ML estimates for materials that may not exist (not first-principles results)

GaAs(110) [F-43m] contacted by Cu(111) [Fm-3m]
functional: ML-r²SCAN+rVV10 with HSE06 band edges
remark: this method failed a lab check
φBn: 0.62 eV

palladium platinum silver germanide (Pd3PtAg2Ge2) [P2/m]
functional: ML-DFT (r2SCAN)
shear modulus: 34.2 GPa

lanthanum oxyfluoride (LaOF) [P4/nmm], Ca at the La position
functional: ML-hybrid DFT (HSE06)
remark: further charges may be stable
charge-state transition level (−1/0) referenced to the VBM: 0.72 eV

Ca5SnO4(BO3)2 [P2/m], temperature: 300
functional: ML-DFT (r2SCAN)
direction-averaged phonon thermal conductivity of the isotopically pure crystal at room temperature from the Boltzmann transport equation with r2SCAN: 2.89 W m⁻¹ K⁻¹

Cr(O2)F [P2_1]
functional: ML-r²SCAN+rVV10
electron effective mass: 3.4 m_0

glassy Se64Ge15Te13Si8
functional: ML-hybrid DFT (HSE06)
remark: a learned potential made the glass
predicted band gap excluding tail states: 2.16 eV

Ho2CuSi3 [Fmmm], (010) surface
functional: an ML model of the study of adsorption in HSE06 (starting from r²SCAN's structures)
energy of adsorption of H2O from the Heyd–Scuseria–Ernzerhof (HSE06) functional: -1.06 eV

C2/m Ga2O3(100) on P4/nmm Bi2OS2(001)
functional: ML-r²SCAN+rVV10 with HSE06 band edges
valence band offset of Ga2O3 with respect to Bi2OS2: -2.24 eV

largely disordered RhZr on amorphous Al2O3
functional: ML-DFT (r2SCAN)
remark: a learned potential made the glass; this method failed a lab check
eWF: 3.71 eV

LiTaSiO5 [Pnma]
functional: ML-hybrid DFT (HSE06)
predicted bandgap: 5.76 eV

CeFeAl3Si [P21/m], (001) surface
functional: ML-DFT (r2SCAN)
Ead of F using r²SCAN: -2.12 eV

amorphous Si37Ga22Se41
functional: ML-r²SCAN+D3
remark: a learned potential made the glass
energy of formation (E_form): -0.30 eV per atom

monolayer SnSe2 on Al(111)
functional: ML-r²SCAN+rVV10 with HSE06 band edges
remark: this method failed a lab check
φBn: 0.43 eV

amorphous Ge15In12As59Te14
functional: ML-r²SCAN with HSE06's shift
remark: a learned potential made the glass; this method failed a lab check
predicted Tauc optical gap: 0.59 eV

intermetallic RaPtZn2 [Cmcm]
functional: ML-DFT (r2SCAN)
K0: 49.4 GPa

potassium copper bromide (K3Cu2Br6) [I4/mmm], (001) facet
functional: ML-DFT (r2SCAN)
surface energy per unit area: 0.12 J/m2